ML-r²SCAN gives La2Cu5Ga [Cmcm] a plasma frequency of 3.09 eV.
ML-r2SCAN+U gives PdNi₂ZrPr₂O₉ [No. 8] a shear modulus of 69 GPa.